Estimates from a network trained on simulations for possibly hypothetical materials.

Calculations on a neutral nickel monovacancy in ZnNi$_{3}$S$_{4}$ [#29] (Ni-rich) with ML-r2SCAN+rVV10 yield an E$_{form}$ of 1.5 eV.

Calculations on a neutral niobium monovacancy in Nb$_{6}$P$_{5}$ [#72] (Nb-rich) with ML-r2SCAN yield an E$_{form}$ of 1.7 eV.

With ML-r2SCAN+rVV10, we obtain for a neutral selenium monovacancy in RbHgPuSe$_{3}$ [#63] (Se-rich) an E$_{form}$ of 1.9 eV.

With ML-r2SCANh, we obtain for a neutral N vacancy in NiFeN [P4/mmm] (N-rich) an E$_{form}$ of 0.4 eV.